# ML estimates for possibly hypothetical materials (not calculations)

When the (0001) facet of rhombohedral GaLiN<sub>3</sub>Ta (R-3) is calculated with ML-DFT (r2SCAN), the γ<sub>surf</sub> is 0.63 J m⁻².
When the (111) facet of cubic Cr<sub>11</sub>Cu<sub>6</sub>Pd<sub>12</sub> (Fm-3m) is calculated with ML-DFT (r2SCAN), the γ<sub>surf</sub> is 1.73 J m⁻².
We ran ML-DFT (r2SCAN) on the (10-1) facet of monoclinic NaRb<sub>3</sub>S<sub>4</sub>Ti (P2<sub>1</sub>/c) and found that its γ<sub>surf</sub> is 0.23 J m⁻².
When the (013) facet of orthorhombic B<sub>2</sub>Ru<sub>2</sub>Th (Fddd) is calculated with ML-DFT (r2SCAN), the γ<sub>surf</sub> is 2.05 J m⁻².
When the (100) facet of tetragonal As<sub>4</sub>Hf<sub>4</sub>Mn (I4/m) is calculated with ML-DFT (r2SCAN), the γ<sub>surf</sub> is 1.11 J m⁻².
We ran ML-DFT (r2SCAN) on the (100) facet of monoclinic BaIr<sub>2</sub>Pd<sub>2</sub> (C2/c) and found that its γ<sub>surf</sub> is 1.13 J m⁻².
We ran ML-DFT (r2SCAN) on the (100) facet of orthorhombic Cu<sub>2</sub>GaY<sub>2</sub> (Immm) and found that its γ<sub>surf</sub> is 1.32 J m⁻².
We ran ML-r2SCAN+rVV10 on the (111) facet of tetragonal CuInSe (P4/nmm) and found that its γ<sub>surf</sub> is 0.40 J m⁻².
When the (001) facet of monoclinic Cu<sub>5</sub>MoTi<sub>2</sub> (Pm) is calculated with ML-DFT (r2SCAN), the γ<sub>surf</sub> is 1.96 J m⁻².
When the (211) facet of orthorhombic BeC<sub>2</sub>Ga<sub>2</sub> (Pmmn) is calculated with ML-DFT (r2SCAN), the γ<sub>surf</sub> is 1.22 J m⁻².
We ran ML-DFT (r2SCAN) on the (2-1-16) facet of rhombohedral Fe<sub>7</sub>Ir<sub>6</sub>Ta (R-3) and found that its γ<sub>surf</sub> is 2.54 J m⁻².
We ran ML-DFT (r2SCAN) on the (111) facet of monoclinic PdTaTcZr<sub>3</sub> (P2<sub>1</sub>/c) and found that its γ<sub>surf</sub> is 2.06 J m⁻².
We ran ML-DFT (r2SCAN) on the (010) surface of La5Ir6In11 (Cmmm) and found that its γ<sub>surf</sub> is 0.98 J m⁻².
We ran ML-DFT (r2SCAN) on the (110) surface of Sr3Tm2MgRe2O12 (Pm-3m) and found that its γ<sub>surf</sub> is 1.35 J m⁻².
When the (100) surface of Cr3MnNi12 (P4/mmm) is calculated with ML-DFT (r2SCAN), the γ<sub>surf</sub> is 2.53 J m⁻².
We ran ML-DFT (r2SCAN) on the (111) surface of ZnAlSnAs3 (C2221) and found that its γ<sub>surf</sub> is 0.79 J m⁻².